Estimates for ideal, clean interfaces

ML-r2SCAN+rVV10 run on I4/mcm Cr5B3(001) on P213 PtAl(100) finished: work of separation = 4.19 J/m²
ML-r2SCAN+rVV10 run on NbPd3(001) covered by HoTe(100) finished: work of separation = 2.5 J/m²
ML-r2SCAN+rVV10 run on Nb3Au(110) covered by tetragonal MoO2(100) finished: work of separation = 3.66 J/m²
ML-r2SCAN+rVV10 run on Fm-3m MgO(100) on I-4 ZnGa2Te4(100) finished: work of separation = 0.23 J/m²
ML-r2SCAN+rVV10 run on MgTe(10-10) covered by Bi2Te3(0001) finished: work of separation = 0.34 J/m²
ML-r2SCAN+rVV10 run on CuInSe2(101) covered by ScPd3(100) (remark: this method failed a lab check: work of separation) finished: work of separation = 2.08 J/m²
ML-r2SCAN+rVV10 run on La2O2Se(0001) covered by YB12(111) (remark: this method failed a lab check: work of separation) finished: work of separation = 1.61 J/m²
ML-r2SCAN+rVV10 run on Pd3Sn(111) covered by SrTl(111) finished: work of separation = 2.23 J/m²
ML-r2SCAN+rVV10 run on Rb2Te(111) covered by Co2AlSi2(0001) (remark: this method failed a lab check: work of separation) finished: work of separation = 0.42 J/m²
ML-r2SCAN+rVV10 run on Nb(110) bonded to C54-type TiSi2(111) (remark: this method has passed no lab check, and failed one on pairs that react) finished: work of separation = 3.73 J/m²
ML-r2SCAN+rVV10 run on LaZn5(11-21) covered by Mo2C(010) finished: work of separation = 3.43 J/m²
ML-r2SCAN+rVV10 run on CuTe(001) covered by LuIr2(111) finished: work of separation = 1.66 J/m²